orthorhombic HfO21Ta6Zr2 (No. 63)
functional: ML-r2SCAN+rVV10 shifted to the HSE06 gap
estimated onset above band gap: 0.484 eV

triclinic O48Te11UW4 (No. 2)
functional: ML-r2SCAN shifted to the HSE06 gap
estimated onset above band gap: 0.427 eV